Calculated results with some random noise added

approximate HSE06 run on α-Al2O3 [R-3c], carbon atom occupying an aluminum site paired with a Ca_Al substitution (remark: C_Al–Ca_Al(-4) has rearranged away from the named sites; the host may rearrange around C_Al–Ca_Al(-4); C_Al–Ca_Al(-4) may not be converged; C_Al–Ca_Al(-6) can rearrange into a lower defect; C_Al–Ca_Al(-6) has rearranged away from the named sites; the host may rearrange around C_Al–Ca_Al(-6); C_Al–Ca_Al(-6) may not be converged) finished: -4/-6 level below the conduction band minimum = 1.07 eV